Estimates for ideal, clean interfaces

crystal	functional	remark	W_sep [J/m2]
cubic LaMg(110) on a hexagonal La(0001) substrate	ML-predicted r²SCAN+rVV10	-	1.69
P-3m1 CaO2H2(0001) on P-3m1 BaMg2Sb2(0001)	ML-predicted r²SCAN+rVV10	-	0.57
cubic LaPb3(111) on a tetragonal MoO2(001) substrate	ML-predicted r²SCAN+rVV10	-	1.41
orthorhombic Ag5SbS4(110) on a hexagonal Li3P(10-10) substrate	ML-predicted r²SCAN+rVV10	-	0.56
Pm-3m BaSnO3(110) on I4/mmm Bi2O2Se(103)	ML-predicted r²SCAN+rVV10	-	1
P63/mmc Ti3Al(10-10) on Fm-3m Cu(110)	ML-predicted r²SCAN+rVV10	-	3.45
interface between Na(110) and TaN-terminated TaN(10−11) (tungsten carbide type)	ML-predicted r²SCAN+rVV10	this method has passed no lab check, and failed one on pairs that react	1.25
tetragonal Mn2Au(001) on a cubic C(110) substrate	ML-predicted r²SCAN+rVV10	this method failed a lab check: work of separation	4.04
hexagonal SrPd5(0001) on a cubic LaPt2(111) substrate	ML-predicted r²SCAN+rVV10	-	4.44
interface between Bi(0001) and rutile-structured RuO2(101)	ML-predicted r²SCAN+rVV10	this method has passed no lab check, and failed one on pairs that react	0.78
orthorhombic V2C(010) on a tetragonal GeO2(100) substrate	ML-predicted r²SCAN+rVV10	this method failed a lab check: work of separation	3.18
tetragonal Pt2Si(101) on a cubic Pt(111) substrate	ML-predicted r²SCAN+rVV10	-	3.15
hexagonal La(0001) on a rhombohedral Ba3P2O8(0001) substrate	ML-predicted r²SCAN+rVV10	this method failed a lab check: work of separation	0.6
InSe(0001) (P-6m2) on a trigonal CaMg2Bi2(0001) substrate	ML-predicted r²SCAN+rVV10	-	0.33
P63/mmc Ti2AlN(0001) on Fd-3m YRh2(111)	ML-predicted r²SCAN+rVV10	-	3.7
tetragonal TlInSe2(110) on a cubic Na2O(110) substrate	ML-predicted r²SCAN+rVV10	-	1.13
triclinic In4Sn3O12(01-1) on a trigonal ZrS2(0001) substrate	ML-predicted r²SCAN+rVV10	-	0.61
Pbcn W2C(101) on R-3m RbLuS2(0001)	ML-predicted r²SCAN+rVV10	this method failed a lab check: work of separation	0.42
P4/mmm NbRu(101) on P-6m2 WC(10-10)	ML-predicted r²SCAN+rVV10	-	5.23
Ibam V6Si5(010) on P63/mmc Re(0001)	ML-predicted r²SCAN+rVV10	-	4.94
cubic YPt3(110) on a hexagonal LiPd(10-10) substrate	ML-predicted r²SCAN+rVV10	-	3.68
cubic CuS2(110) on a cubic Cu3TaSe4(110) substrate	ML-predicted r²SCAN+rVV10	this method failed a lab check: work of separation	0.89
cubic YPd3(111) on a hexagonal TaGe2(0001) substrate	ML-predicted r²SCAN+rVV10	-	3.12
cubic CoSi2(111) on a tetragonal ZnCN2(110) substrate	ML-predicted r²SCAN+rVV10	this method failed a lab check: work of separation	0.79
P63/mcm Hf5Al3N(10-10) on Pm-3m LaMg(110)	ML-predicted r²SCAN+rVV10	-	2.36
cubic Pt(100) on a cubic ScS(100) substrate	ML-predicted r²SCAN+rVV10	-	3.37
hexagonal Zr(10-10) on a hexagonal Lu(0001) substrate	ML-predicted r²SCAN+rVV10	-	3.06
rhombohedral PtTe(0001) on a hexagonal Ti(10-11) substrate	ML-predicted r²SCAN+rVV10	-	2.45
cubic LaNi2(100) on a hexagonal PdTe(0001) substrate	ML-predicted r²SCAN+rVV10	-	3.24
cubic Nb(100) on a cubic ZrRh3(111) substrate	ML-predicted r²SCAN+rVV10	-	4.44
rhombohedral B6P(10-11) on an orthorhombic BaPbO3(100) substrate	ML-predicted r²SCAN+rVV10	-	4
hexagonal TiB2(10-11) on a cubic BaNbO3(110) substrate	ML-predicted r²SCAN+rVV10	-	1.93